# Machine-learning estimates for materials that may not exist

At the ML-HSE06+SOC level, the junction between In0.4375Al0.5625As0.375Sb0.625 and InAlSb (In content 43.75%) grown on Al0.6875Ga0.3125Sb(110) (remark: this method failed a lab check) shows a ΔEv (In0.4375Al0.5625As0.375Sb0.625 relative to In0.4375Al0.5625Sb) of -0.33 eV.

According to ML-HSE06+SOC, the junction between InGaP (In content 81.25%) and InGaAs (In content 50%) grown on InP(110) (remark: this method failed a lab check) has a ΔEv (In0.8125Ga0.1875P relative to In0.5Ga0.5As) of -0.40 eV.

According to ML-HSE06+SOC, the junction between Al0.6875Ga0.3125As0.4375P0.5625 and GaAs0.25P0.6875Sb0.0625 grown on AlP(001) (remark: this method failed a lab check) has a ΔEv (Al0.6875Ga0.3125As0.4375P0.5625 relative to GaAs0.25P0.6875Sb0.0625) of -0.51 eV.

According to ML-HSE06+SOC, ZnSe/AlAs on In0.125Al0.875Sb(001) (remark: this method failed a lab check) has a ΔEv (ZnSe relative to AlAs) of -0.38 eV.